a NbAu2(10-10)/monoclinic BaSiO3(10-1) Schottky contact was studied in ML-r2SCAN+rVV10 with HSE06 band edges (remark: this method failed a lab check), where its barrier height ΦBp equals 4.99 eV.

a Ti3AlC(100)/HfPdSn(100) Schottky contact was studied in ML-r2SCAN+rVV10 with HSE06 band edges (remark: this method failed a lab check), where its barrier height ΦBp equals 0.34 eV.

Within ML-r2SCAN+rVV10 with HSE06 band edges, a PIr3(100) [Pm-3m]/BaS(100) Schottky contact, fit 2 (remark: this method failed a lab check) is found to have a barrier height ΦBp of 2.40 eV.

a Ru(0001)/hexagonal MoS2(0001) Schottky contact was studied in ML-r2SCAN+rVV10 with HSE06 band edges (remark: this method failed a lab check), where its barrier height ΦBp equals 0.84 eV.

Within ML-r2SCAN+rVV10 with HSE06 band edges, a NbP(101)/WS2(0001) Schottky contact (remark: this method failed a lab check) is found to have a barrier height ΦBp of 0.94 eV.

Within ML-r2SCAN+rVV10 with HSE06 band edges, a Lu(0001)/RbHoS2(0001) Schottky contact, fit 2 (remark: this method failed a lab check; 4f levels left out) is found to have a barrier height ΦBp of 0.13 eV.

a VB2(10-12)/monoclinic Ga2O3(100) Schottky contact was studied in ML-r2SCAN+rVV10 with HSE06 band edges (remark: this method failed a lab check), where its barrier height ΦBp equals 4.05 eV.

Within ML-r2SCAN+rVV10 with HSE06 band edges, Cmcm YGe3(010) on Fm-3m Rb2Se(110), fit 2 (remark: this method failed a lab check) is found to have a barrier height ΦBp of 2.33 eV.

a NbGa3(112)/LiF(100) Schottky contact was studied in ML-r2SCAN+rVV10 with HSE06 band edges (remark: this method failed a lab check), where its barrier height ΦBp equals 6.21 eV.

a ThTe(111)/Cu2CdSiTe4(103) Schottky contact was studied in ML-r2SCAN+rVV10 with HSE06 band edges (remark: this method failed a lab check), where its barrier height ΦBp equals 0.57 eV.

a PtGe(001)/LiTaO3(11-20) Schottky contact was studied in ML-r2SCAN+rVV10 with HSE06 band edges (remark: this method failed a lab check), where its barrier height ΦBp equals 4.20 eV.

Within ML-r2SCAN+rVV10 with HSE06 band edges, a ScS(100)/InSe(0001) [P-6m2] Schottky contact (remark: this method failed a lab check) is found to have a barrier height ΦBp of 1.16 eV.

a NiB(010)/GaSb(110) Schottky contact was studied in ML-r2SCAN+rVV10 with HSE06 band edges (remark: this method failed a lab check), where its barrier height ΦBp equals 0.21 eV.

Within ML-r2SCAN+rVV10 with HSE06 band edges, a Cr(110)/Y2MoO6(010) Schottky contact (remark: this method failed a lab check) is found to have a barrier height ΦBp of 2.92 eV.

a TiAl(110)/Th3P4(100) Schottky contact was studied in ML-r2SCAN+rVV10 with HSE06 band edges (remark: this method failed a lab check), where its barrier height ΦBp equals 0.68 eV.

Within ML-r2SCAN+rVV10 with HSE06 band edges, a Ni2Si(001)/ZnF2(101) Schottky contact (remark: this method failed a lab check) is found to have a barrier height ΦBp of 4.55 eV.

Within ML-r2SCAN+rVV10 with HSE06 band edges, an Au(111)/hexagonal CdSe(10-10) Schottky contact (remark: this method failed a lab check) is found to have a barrier height ΦBp of 1.06 eV.

a FePt(101)/monoclinic HfO2(11-1) Schottky contact was studied in ML-r2SCAN+rVV10 with HSE06 band edges (remark: this method failed a lab check), where its barrier height ΦBp equals 3.63 eV.

Within ML-r2SCAN+rVV10 with HSE06 band edges, a PtCoO2(01-12)/Ga2S3(010) Schottky contact (remark: this method failed a lab check) is found to have a barrier height ΦBp of 1.38 eV.

a 1T'-MoTe2(001)/Hf2N2S(0001) Schottky contact was studied in ML-r2SCAN+rVV10 with HSE06 band edges (remark: this method failed a lab check), where its barrier height ΦBp equals 1.01 eV.

R-3m Sb(0001) on Pnma BaSi2O5(100) was studied in ML-r2SCAN+rVV10 with HSE06 band edges (remark: this method failed a lab check), where its barrier height ΦBp equals 2.24 eV.

Within ML-r2SCAN+rVV10 with HSE06 band edges, a TaAs(101)/ScPtSb(110) Schottky contact (remark: this method failed a lab check) is found to have a barrier height ΦBp of 0.02 eV.

a LaRu2(110)/monoclinic Al2O3(100) Schottky contact was studied in ML-r2SCAN+rVV10 with HSE06 band edges (remark: this method failed a lab check), where its barrier height ΦBp equals 4.92 eV.

Within ML-r2SCAN+rVV10 with HSE06 band edges, an YNi2(111)/GeSb2Te4(0001) Schottky contact (remark: this method failed a lab check) is found to have a barrier height ΦBp of 0.18 eV.